Surrogate-model predictions

## hexagonal Ho(0001) on top of hexagonal FeSn(0001)
ML-predicted r2SCAN+rVV10 results
W$_{sep}$: 3.22 J/m²

## cubic Ir(110) on top of hexagonal Ru$_{7}$B$_{3}$(10$\bar{1}$0)
ML-predicted r2SCAN+rVV10 results
W$_{sep}$: 5.19 J/m²

## face-centered cubic Al(111) on top of cubic Nb$_{3}$Sn(110)
ML-predicted r2SCAN+rVV10 results
W$_{sep}$: 4.34 J/m²

## rhombohedral Ca$_{2}$PI(10$\bar{1}$4) on top of B1 MgO(100)
ML-predicted r2SCAN+rVV10 results
W$_{sep}$: 0.48 J/m²

## Ti-terminated Ti$_{3}$AlC$_{2}$(0001) covered by Ru(0001)
ML-predicted r2SCAN+rVV10 results
remark: this method has passed no lab check, and failed one on pairs that react
W$_{sep}$: 5.51 J/m²

## Cmcm BaZnOS(110) on I4/mmm Sm2O2Te(101)
ML-predicted r2SCAN+rVV10 results
W$_{sep}$: 1.38 J/m²

## cubic MgAu(110) on top of cubic PbF$_{2}$(110)
ML-predicted r2SCAN+rVV10 results
remark: this method failed a lab check: work of separation
W$_{sep}$: 0.85 J/m²

## hexagonal WC(10$\bar{1}$1) on top of full-Heusler Co$_{2}$FeAl(111)
ML-predicted r2SCAN+rVV10 results
W$_{sep}$: 4.56 J/m²

## α-Ti$_{3}$SiC$_{2}$(0001) on top of cubic CeO$_{2}$(111)
ML-predicted r2SCAN+rVV10 results
remark: this method failed a lab check: work of separation
W$_{sep}$: 3.79 J/m²

## cubic Laves phase YRh$_{2}$(110) on top of trigonal Co$_{2}$AlSi$_{2}$(11$\bar{2}$0)
ML-predicted r2SCAN+rVV10 results
W$_{sep}$: 3.57 J/m²

## cubic CoAl(110) on top of hexagonal Hf$_{5}$Al$_{3}$N(10$\bar{1}$0)
ML-predicted r2SCAN+rVV10 results
W$_{sep}$: 3.73 J/m²

## NiAl(110) on WC-ended W2C(110) (ζ-Fe2N structure)
ML-predicted r2SCAN+rVV10 results
remark: this method has passed no lab check, and failed one on pairs that react
W$_{sep}$: 3.3 J/m²

## hexagonal NiSb(10$\bar{1}$0) on top of MAX-phase Ti$_{2}$GaN(0001)
ML-predicted r2SCAN+rVV10 results
W$_{sep}$: 3.14 J/m²

## Pm-3m ScAl3(100) on I41/amd HfSiO4(110)
ML-predicted r2SCAN+rVV10 results
remark: this method failed a lab check: work of separation
W$_{sep}$: 1.18 J/m²

## I4/mcm Mo5Ge3(110) on Pm-3m NbO(110)
ML-predicted r2SCAN+rVV10 results
W$_{sep}$: 2.34 J/m²

## orthorhombic TiSi(110) on top of cubic TmMg(100)
ML-predicted r2SCAN+rVV10 results
W$_{sep}$: 2.86 J/m²

## cubic HfW$_{2}$(111) on top of body-centered cubic Mo(100)
ML-predicted r2SCAN+rVV10 results
W$_{sep}$: 5.4 J/m²

## orthorhombic Mo$_{2}$C(010) on top of orthorhombic PtGe(101)
ML-predicted r2SCAN+rVV10 results
W$_{sep}$: 3.38 J/m²

## HfSi$_{2}$(111) covered by Re(0001)
ML-predicted r2SCAN+rVV10 results
remark: this method has passed no lab check, and failed one on pairs that react
W$_{sep}$: 4.23 J/m²

## fcc Cu(110) on top of rhombohedral Bi$_{2}$Te$_{3}$(0001)
ML-predicted r2SCAN+rVV10 results
remark: this method failed a lab check: work of separation
W$_{sep}$: 1.11 J/m²

## B32 LiGa(110) on top of hexagonal C(0001)
ML-predicted r2SCAN+rVV10 results
W$_{sep}$: 0.39 J/m²

## cubic ErNiSb(110) on top of tetragonal CdGeAs$_{2}$(101)
ML-predicted r2SCAN+rVV10 results
W$_{sep}$: 1.52 J/m²

## Im-3m W(110) on I-42d CuInTe2(110)
ML-predicted r2SCAN+rVV10 results
remark: this method failed a lab check: work of separation
W$_{sep}$: 2.07 J/m²

## cubic YZn(110) on top of cubic NiAl(110)
ML-predicted r2SCAN+rVV10 results
W$_{sep}$: 2.77 J/m²

## 3C-Ag(111) on top of tetragonal TiAl(101)
ML-predicted r2SCAN+rVV10 results
W$_{sep}$: 2.79 J/m²

## orthorhombic MgTe$_{2}$O$_{5}$(010) on top of trigonal CaMg$_{2}$Bi$_{2}$(10$\bar{1}$1)
ML-predicted r2SCAN+rVV10 results
W$_{sep}$: 0.77 J/m²

## cubic LaPd$_{3}$(111) on top of cubic LaZn(111)
ML-predicted r2SCAN+rVV10 results
W$_{sep}$: 2.29 J/m²

## hexagonal WC(10$\bar{1}$1) on top of rhombohedral KLaS$_{2}$(10$\bar{1}$1)
ML-predicted r2SCAN+rVV10 results
remark: this method failed a lab check: work of separation
W$_{sep}$: 1.17 J/m²

## sillenite-type Bi$_{12}$GeO$_{20}$(110) on top of cubic CaS(100)
ML-predicted r2SCAN+rVV10 results
W$_{sep}$: 0.55 J/m²

## orthorhombic ScSi(010) on top of FeSi-type PdGa(110)
ML-predicted r2SCAN+rVV10 results
W$_{sep}$: 2.82 J/m²

## monoclinic Ta$_{2}$O$_{5}$(100) on top of trigonal SnS$_{2}$(0001)
ML-predicted r2SCAN+rVV10 results
W$_{sep}$: 0.24 J/m²

## tetragonal TaRu(110) on top of anti-Ruddlesden-Popper Na$_{4}$OI$_{2}$(001)
ML-predicted r2SCAN+rVV10 results
remark: this method failed a lab check: work of separation
W$_{sep}$: 0.46 J/m²